At the ML-HSE06+SOC level, the interface of InAsP (25% P) with In0.6875Ga0.3125As0.5625P0.4375 (substrate: In0.8125Ga0.1875P(001)) (remark: this method failed a lab check) shows a valence band lineup (InAs0.75P0.25 measured from In0.6875Ga0.3125As0.5625P0.4375) of 0.22 eV.